Crystal, Space group, Case, Functional, Remark, Result
Ba3HfMnFe4N8, "Imm2, orthorhombic", -, ML-r2SCAN, -, shear modulus of elasticity 45 GPa
Au(111) [Fm-3m]/Rb2O(111) [Fm-3m] interface, -, -, ML-r²SCAN+rVV10 with HSE06 band edges, this method failed a lab check, Schottky barrier to the conduction band 2.1 eV
Ga(111) [Cmce]/ScAuSn(110) [F-43m] interface, -, -, ML-r²SCAN+rVV10 with HSE06 band edges, this method failed a lab check, Schottky barrier to the conduction band 0.2 eV
Ru(10-11)/HfSe2 monolayer, -, -, ML-r²SCAN+rVV10, -, ideal work of separation (unrelaxed) 1.5 J/m²
GaP2 (110), "Pna21, orthorhombic", -, ML-r2SCAN, -, surface energy per unit area 0.7 J/m²
Pd2AuSi2, "Pmc21, orthorhombic", -, ML-r2SCAN, -, formation energy per atom -0.4 eV atom⁻¹
copper (Cu), "P63/mmc, hexagonal", single tungsten impurity atom, ML-r2SCAN, -, solution energy relative to the elemental solute 2.5 eV
Ta6MnSb2, P-62m, -, ML-r2SCAN, -, formation energy per atom 0.0 eV atom⁻¹
Hg5Zn7S12, P1, -, ML-r2SCAN, -, shear modulus of elasticity 24 GPa
LaSF(101) [P4/nmm]/Ga2AsP(100) [P-4m2] [zincblende (110)] interface, -, -, ML-r²SCAN+rVV10 with HSE06 band edges, -, band offset VBM(film) − VBM(substrate) -1.9 eV
LiNi3Pt8S3, "Pnnm, orthorhombic", -, ML-r2SCAN, -, predicted E_gap 0.0 eV
Be3Lu on amorphous ZrO2, -, -, ML-r2SCAN, a learned potential made the glass; this method failed a lab check, effective workfunction Φ_eff 3.6 eV
Hf2Mg3, "P4132, cubic", "neutral Mg vacancy, Mg-rich regime", ML-r2SCAN, -, energy of formation 1.5 eV
Fm-3m TaC(100) on P3121 Se(10-10), -, -, ML-r²SCAN+rVV10, this method failed a lab check, work of interfacial separation 1.1 J/m²
La3O2N, "Pnma, orthorhombic", -, ML-r2SCAN, -, plasma frequency ωp 4.6 eV
InAl2Sb3, Cc, Sb vacancy, ML-r²SCAN with HSE06 band edges, further charges may be stable, trap level Et − Ev (-/0) 0.5 eV